* AgHf on amorphous HfO2: ML-r²SCAN (remark: a learned potential made the glass) rigid work of separation 2.35 J m⁻²
* non-crystalline Si–Al–O–N (35.4 at.% Si, 6.7 at.% Al, 11.6 at.% O and 46.3 at.% N): ML-r²SCAN+rVV10 (remark: a learned potential made the glass) density 2.99 g/cm³
* NbLiRb2S4 [#3], at a temperature of 300 K: ML-r²SCAN+rVV10 isotopically pure lattice thermal conductivity 0.53 W m-1 K-1
* Hf0.7Ba0.3O1.7/4H-SiC stack: ML-r²SCAN with hybrid band edges (remark: a learned potential made the glass; this method failed a lab check) conduction band offset (Hf0.7Ba0.3O1.7 relative to 4H-SiC) 0.62 eV
* SmBi2O4Br [P4/mmm], Zr on Bi's site: an ML model of the study of a defect (r²SCAN, against HSE06's band edges) (remark: further charges may be stable) mid-gap defect formation energy in the most favourable chemical-potential limit 0.04 eV
* Hf3B(120) surface [#86]: ML-r²SCAN electron work function 3.62 eV
* CuInTeS [Cc], temperature: 300: ML-r²SCAN+rVV10 isotopically pure average lattice thermal conductivity at 300 K (r2SCAN, BTE) 6.6 W m-1 K-1
* junction between GaAsSb (87.5% Sb) and In0.25Al0.375Ga0.375Sb, coherently strained to (001)-oriented GaSb: ML-HSE06+SOC (remark: this method failed a lab check) band offset VBM(GaAs0.125Sb0.875) − VBM(In0.25Al0.375Ga0.375Sb) 0.05 eV
* non-crystalline Hf–Te–O–N (27.3 at.% Hf, 7.3 at.% Te, 58.3 at.% O and 7.2 at.% N): ML-r²SCAN+rVV10 (remark: a learned potential made the glass) modulus of elasticity 123 GPa
* non-crystalline Al–Hf–Lu–Ti–O (15.6 at.% Al, 7.4 at.% Hf, 7.4 at.% Lu, 6.7 at.% Ti and 62.8 at.% O): ML-r²SCAN (remark: a learned potential made the glass) static relative permittivity ε_r 14.8
* Tl24LiH24 [#10]: ML-r²SCAN+D4 predicted VBM–CBM gap 0.00 eV
* chromium in silver at 600 K: ML-r²SCAN free energy of solute segregation to grain boundaries -0.04 eV
* LaLi2IO6 [#148]: ML-r²SCAN electron effective mass m* 1.01 m₀
* CsSiPo2 [#15]: ML-r²SCAN+rVV10 electron effective mass m* 0.46 m₀
* GaInPb2Te5(110) surface [#14]: ML-r²SCAN+rVV10 γ_surf 0.31 J m⁻²
* gallia [#12], interstitial hydrogen atom (H_i): an ML model of the study of a defect (r²SCAN, against HSE06's band edges) (remark: further charges may be stable) mid-gap defect formation energy in the most favourable chemical-potential limit -0.04 eV